# Neural-network predictions for known or invented materials (not first-principles results)

triclinic PtCuGe24Si32P6 (#1) | ML-DFT-r2SCAN | universal elastic anisotropy (A_U): 0.46